# Values estimated by a neural network for known or invented materials

## AlHf2Ca (Immm, No. 71)
ML-DFT-r2SCAN results
λ at the reflectance dip: 547 nm

## Hg4OF6 (P42/nmc)
ML-DFT-r2SCAN results
splitting of the top two valence bands: 0.000 eV

## InAs/In0.5625Al0.3125Ga0.125P interface on a (001) GaAs substrate
ML-HSE06+SOC results
estimated E_g(In0.5625Al0.3125Ga0.125P): 2.19 eV

## Sr5Al3 (P4/mmm)
ML-DFT-r2SCAN results
A^U: 0.45

## chalcopyrite GaAgTe2
ML-r2SCAN+rVV10 results
energy difference between the first and second conduction bands: 1.05 eV

## Zn3Zr3SeO11 (Pnma, No. 62)
ML-DFT-r2SCAN results
Fröhlich electron-phonon coupling parameter for holes: 4.7

## Y2TeSe2 (Immm, No. 71)
ML-DFT-r2SCAN results
r2SCAN gap without SOC: 1.74 eV

## InMn9Si2 (P4/mmm, No. 123)
ML-DFT-r2SCAN results
Young's modulus: 161 GPa